Surrogate-model predictions

Task: estimate the ML-r2SCAN+rVV10 result for TlF(001) on top of SiS2(100).
Answer: W_sep 0.15 J/m^2

Task: estimate the ML-r2SCAN+rVV10 result for Ni(110) on top of AuZn(100).
Answer: W_sep 3.82 J/m^2

Q: What does ML-r2SCAN+rVV10 give for AlAs(110) on top of t-ZrO2(101)?
A: The W_sep is 1.12 J/m^2.

Task: estimate the ML-r2SCAN+rVV10 result for Al(100) on top of Pb2ZrTiO6(110) [perovskite (100)] (remark: this method failed a lab check: work of separation).
Answer: W_sep 1.47 J/m^2

Task: estimate the ML-r2SCAN+rVV10 result for ScPt3(100) on top of Th(100).
Answer: W_sep 4.4 J/m^2

Task: estimate the ML-r2SCAN+rVV10 result for WB(112) on top of MgPd(110).
Answer: W_sep 2.83 J/m^2

Q: What does ML-r2SCAN+rVV10 give for Ga(010) on top of C54-type TiSi2(010) (remark: this method has passed no lab check, and failed one on pairs that react)?
A: The W_sep is 2.14 J/m^2.

Task: estimate the ML-r2SCAN+rVV10 result for ZrTe3(10-1) on top of LaNi2(100).
Answer: W_sep 2.35 J/m^2

Task: estimate the ML-r2SCAN+rVV10 result for Sn(101) on top of NbAs2(001).
Answer: W_sep 2.05 J/m^2

Q: What does ML-r2SCAN+rVV10 give for tetragonal BaTiO3(100) on top of HfSe3(001)?
A: The W_sep is 0.48 J/m^2.

Q: What does ML-r2SCAN+rVV10 give for YGe(001) on top of PbS(111) (remark: this method failed a lab check: work of separation)?
A: The W_sep is 1.43 J/m^2.

Q: What does ML-r2SCAN+rVV10 give for Fm-3m PaN(100) on Immm K2PtS2(001) (remark: this method failed a lab check: work of separation)?
A: The W_sep is 0.83 J/m^2.

Task: estimate the ML-r2SCAN+rVV10 result for PtCoO2(0001) on top of SrP(10-10) (remark: this method failed a lab check: work of separation).
Answer: W_sep 3.7 J/m^2

Task: estimate the ML-r2SCAN+rVV10 result for Pm-3n Nb3Sn(110) on Fm-3m Au(100).
Answer: W_sep 4.08 J/m^2

Q: What does ML-r2SCAN+rVV10 give for NbAu2(10-11) on top of OsSi(100) (remark: this method failed a lab check: work of separation)?
A: The W_sep is 4.02 J/m^2.

Task: estimate the ML-r2SCAN+rVV10 result for MgPd(100) on top of K2S3(010) (remark: this method failed a lab check: work of separation).
Answer: W_sep 1.55 J/m^2